Estimated by a model fitted to DFT

estimated r2SCAN+rVV10 gives a WN(10-10)/Pd13Te3(100) junction a work of separation per unit area of 1.8 J/m^2.
estimated r2SCAN+rVV10 predicts that a Sc3InN(110)/MoSi2(001) junction has a work of separation per unit area of 2.8 J/m^2.
estimated r2SCAN+rVV10 gives a Ti3SiC2(0001)/LaH2(111) junction a work of separation per unit area of 2.6 J/m^2.
estimated r2SCAN+rVV10 gives a ThIr5(10-10)/CuSbS2(001) junction (remark: this method failed a lab check: work of separation) a work of separation per unit area of 2.4 J/m^2.
estimated r2SCAN+rVV10 gives a cubic SrZrO3(100)/Cu2CdSiTe4(001) junction a work of separation per unit area of 0.8 J/m^2.
estimated r2SCAN+rVV10 gives Fm-3m Pt(100) on Fm-3m LaS(100) a work of separation per unit area of 3.3 J/m^2.
estimated r2SCAN+rVV10 predicts that a NiSi(111)/LaP(100) junction (remark: this method failed a lab check: work of separation) has a work of separation per unit area of 2 J/m^2.
estimated r2SCAN+rVV10 predicts that a NiB(010)/P(010) junction (remark: this method failed a lab check: work of separation) has a work of separation per unit area of 1.1 J/m^2.
estimated r2SCAN+rVV10 predicts that P3121 GaPO4(10-12) on Fm-3m NaH(100) has a work of separation per unit area of 1.2 J/m^2.
estimated r2SCAN+rVV10 predicts that a Ni(100)/TiSi2(001) [Cmcm] junction has a work of separation per unit area of 4.5 J/m^2.
estimated r2SCAN+rVV10 predicts that Fm-3m Ir(100) on P63/mmc Re(0001) has a work of separation per unit area of 6.2 J/m^2.
estimated r2SCAN+rVV10 predicts that Fm-3m Al(100) on R3m KBrO3(11-20) (remark: this method failed a lab check: work of separation) has a work of separation per unit area of 3.7 J/m^2.